| Formula | Symmetry | System | Method | Remark | Result |
|---|---|---|---|---|---|
| Ag5Cu2S | Cmmm | - | ML-r2SCAN meta-GGA | - | intrinsic resistivity at 300 K 13 uOhm cm |
| In2HgAsP3 | P-6 | - | ML-HSE06 hybrid DFT | - | high-frequency dielectric constant 12 |
| Li3LaS3 | R-3 | - | ML-r2SCAN+D4 | - | rigidity modulus 26 GPa |
| TlSc5S8 | C2/m | (100) surface, from the bulk band edges | ML-HSE06 hybrid DFT | - | IP 6.1 eV |
| In4AlSb | Cmcm | (001) surface | an ML model of the study of adsorption in HSE06+D4 (starting from r2SCAN's structures) | - | F adsorption energy (HSE06+D4) -0.7 eV |
| amorphous 67.5SiO2–22.5Al2O3–9.9Sc2O3 (mol%) | - | - | ML-r2SCAN meta-GGA | a learned potential made the glass | estimated energy gap including band tails 4.3 eV |
| Y3Ga3Sb5As3 | R-3m | - | ML-r2SCAN+rVV10 | - | formation energy from the elements -0.7 eV atom⁻¹ |
| Ca8Mg6Zn3Au2 | Cm | - | ML-r2SCAN meta-GGA | - | bare plasma frequency ωpl 3.3 eV |